Calculated results with some random noise added

approximate HSE06 run on baddeleyite-type HfO₂, Ca on the Hf site adjacent to Nb on the Hf site (remark: the host may rearrange around Ca_Hf–Nb_Hf(+1)) finished: transition level above valence band (+1/-1) = 1.24 eV